crystal; functional; remark; electron barrier [eV]
zirconium nitride chloride monolayer contacted by tungsten(111); ML-r2SCAN+rVV10 with HSE06 band edges; this method failed a lab check; -0.1
tin selenide monolayer contacted by chromium(110); ML-r2SCAN+rVV10 with HSE06 band edges; this method failed a lab check; 0.8
monolayer ZrS2 on IrTe2; ML-r2SCAN+rVV10 with HSE06 band edges; this method failed a lab check; 0.3
monolayer ZrNCl on Bi(0001); ML-r2SCAN+rVV10 with HSE06 band edges; this method failed a lab check; 0.2
germanium monosulfide monolayer contacted by titanium(112̄0); ML-r2SCAN+rVV10 with HSE06 band edges; this method failed a lab check; 1.3
bismuth oxyiodide monolayer contacted by platinum(100); ML-r2SCAN+rVV10 with HSE06 band edges; this method failed a lab check; -0.2
bismuth oxychloride monolayer contacted by purple plague (111); ML-r2SCAN+rVV10 with HSE06 band edges; this method failed a lab check; -0.4
platinum diselenide monolayer contacted by palladium(110); ML-r2SCAN+rVV10 with HSE06 band edges; this method failed a lab check; 1.1
α-In₂Se₃ monolayer (tetrahedral indium down) contacted by Ti₃C₂Cl₂; ML-r2SCAN+rVV10 with HSE06 band edges; this method failed a lab check; 0.6
indium monoselenide monolayer contacted by copper(100); ML-r2SCAN+rVV10 with HSE06 band edges; this method failed a lab check; 0.2
titanium trisulfide monolayer contacted by Ti₂CCl₂; ML-r2SCAN+rVV10 with HSE06 band edges; this method failed a lab check; 0.3
molybdenum diselenide monolayer contacted by zirconium carbide (100); ML-r2SCAN+rVV10 with HSE06 band edges; this method failed a lab check; 0.3
phosphorene monolayer contacted by niobium disulfide; ML-r2SCAN+rVV10 with HSE06 band edges; this method failed a lab check; 1.3
germanium selenide monolayer contacted by gold(111); ML-r2SCAN+rVV10 with HSE06 band edges; this method failed a lab check; 1.2
hafnium diselenide monolayer contacted by iridium oxide (110); ML-r2SCAN+rVV10 with HSE06 band edges; this method failed a lab check; 0.9
bismuth oxychloride monolayer contacted by tungsten disilicide (110); ML-r2SCAN+rVV10 with HSE06 band edges; this method failed a lab check; -0.4
α-In₂Se₃ monolayer (tetrahedral indium down) contacted by aluminum(100); ML-r2SCAN+rVV10 with HSE06 band edges; this method failed a lab check; 0.3
monolayer MoSe2 on VN(100); ML-r2SCAN+rVV10 with HSE06 band edges; this method failed a lab check; 0.3
gallium(II) sulfide monolayer contacted by silver(100); ML-r2SCAN+rVV10 with HSE06 band edges; this method failed a lab check; 0.5
germanium monosulfide monolayer contacted by palladium(111); ML-r2SCAN+rVV10 with HSE06 band edges; this method failed a lab check; 1.1
bismuth telluride monolayer contacted by hafnium(0001); ML-r2SCAN+rVV10 with HSE06 band edges; this method failed a lab check; -0.7
monolayer PtS2 on Cd(0001); ML-r2SCAN+rVV10 with HSE06 band edges; this method failed a lab check; 0.6
platinum disulfide monolayer contacted by tin(100); ML-r2SCAN+rVV10 with HSE06 band edges; this method failed a lab check; 0.8
palladium diselenide monolayer contacted by cadmium(0001); ML-r2SCAN+rVV10 with HSE06 band edges; this method failed a lab check; 0.6
h-BN monolayer contacted by vanadium disulfide; ML-r2SCAN+rVV10 with HSE06 band edges; this method failed a lab check; 4.0
germanium monosulfide monolayer contacted by iridium oxide (110); ML-r2SCAN+rVV10 with HSE06 band edges; this method failed a lab check; 1.4
zirconium nitride chloride monolayer contacted by titanium nitride (110); ML-r2SCAN+rVV10 with HSE06 band edges; this method failed a lab check; -0.2
zirconium disulfide monolayer contacted by palladium(111); ML-r2SCAN+rVV10 with HSE06 band edges; this method failed a lab check; 0.6
antimonene monolayer contacted by tungsten(110); ML-r2SCAN+rVV10 with HSE06 band edges; this method failed a lab check; 0.9
monolayer SnO on RuAl(110); ML-r2SCAN+rVV10 with HSE06 band edges; this method failed a lab check; 1.9
monolayer antimonene on IrO2(110); ML-r2SCAN+rVV10 with HSE06 band edges; this method failed a lab check; 0.8
monolayer SnSe on Co(10-10); ML-r2SCAN+rVV10 with HSE06 band edges; this method failed a lab check; 0.5